NaPO₃ (sodium metaphosphate) (P2₁/c) | ML-r²SCAN | hole mass 16.7 m_0
Tl₂ThBr₆ (C2/c) | ML-HSE06 | predicted band gap Eg 4.17 eV
TiVAg (I4/mmm) | ML-r²SCAN | ΔEf 0.00 eV per atom
rhombohedral Ba₃As₂O₈(0001)/ferroelectric orthorhombic ZrO₂(100) heterojunction, lattice match 2 | ML-r2SCAN+rVV10 with HSE06 band edges | Ev(film) - Ev(substrate) 0.48 eV
In₀.₀₆₂₅Ga₀.₉₃₇₅As₀.₁₂₅Sb₀.₈₇₅/Al₀.₀₆₂₅Ga₀.₉₃₇₅As₀.₀₆₂₅Sb₀.₉₃₇₅ heterojunction, coherently strained to (001)-oriented GaSb | ML-HSE06 with spin–orbit coupling (remark: this method failed a lab check) | Ev(first layer) - Ev(second layer) 0.02 eV
Sr2Ca3As4 (P21/c) | ML-r2SCAN+rVV10 (remark: without LO-TO splitting) | highest optical phonon frequency at Γ 256 1/cm
(SiO₂)₀.₆₈(TeO₂)₀.₂₆(TiO₂)₀.₀₆ glass | ML-r2SCAN+rVV10 (remark: a learned potential made the glass) | density 3.25 g/cm^3
AlLa on amorphous Al2O3 with 2 O/nm² between them | ML-r²SCAN (remark: a learned potential made the glass) | unrelaxed W_sep 2.54 J m-2
amorphous Sb34Se30S36 | ML-r²SCAN (remark: a learned potential made the glass) | static k value 22.1
SrCa₅O₆ (C2/m), Y-for-Sr substitution | ML-DD-RSH-CAM (remark: further charges may be stable) | (0/−) thermodynamic transition level above the valence band edge 6.73 eV
a-InPO₄/Ge heterojunction | ML-r2SCAN with hybrid band edges, after melting in r2SCAN (remark: this method failed a lab check) | conduction band offset (insulator relative to the semiconductor) 1.51 eV
1L-GaSe contacted by TiC(100) | ML-r2SCAN+rVV10 with HSE06 band edges (remark: this method failed a lab check) | Schottky barrier height for electrons 1.04 eV
AgNi(SO₄)F·2H₂O (P2₁/m) | ML-r2SCAN+U (remark: without LO-TO splitting) | highest optical phonon frequency at Γ 3570 1/cm
F-43m ScNiSb(110) on Pm-3m RuAl(110) | ML-r2SCAN+rVV10 (remark: this method failed a lab check) | ideal work of separation 3.51 J m-2
Bi₃InSn₂Se₈ (C2/m), S-for-Bi substitution, in the growth limit that most favours this defect | ML-r2SCAN+rVV10 with HSE06 band edges (remark: further charges may be stable) | defect formation energy at mid-gap 1.38 eV
Co₂Pd₅Ag (Pbam) | ML-r²SCAN | ΔEf 0.02 eV per atom
(121̄)-oriented LiLaS₂ surface (P2₁/c), from the bulk band edges | ML-r2SCAN+rVV10 | valence band maximum below the vacuum level 5.39 eV
MgCo3Cr8O16 (P-4m2) | ML-HSE06, on the structure from r2SCAN+U | optical dielectric constant 4.48
trirutile zinc tantalate, Mn-for-Zn substitution | ML-r2SCAN with HSE06 band edges (remark: further charges may be stable) | (+/0) thermodynamic transition level above the valence band edge 2.30 eV
(010)-oriented Ti₈ThO₂ surface (C2/m) | ML-r²SCAN | γ_surf 1.84 J m-2
CaDy₂Ta₂WN₆ (Cmcm) | ML-r²SCAN | modulus of rigidity 178 GPa
(0001)-oriented Na₂AgScF₆ surface (R3) | ML-r2SCAN+U+rVV10 | γ_surf 0.49 J m-2
ScN (scandium mononitride) (Fm3̄m), (210) surface plane, from the bulk band edges | ML-HSE06 | valence band maximum below the vacuum level 3.91 eV
MoGa₂ (P4/mmm) | ML-PBEsol | ρ(300 K) 19.5 μΩ·cm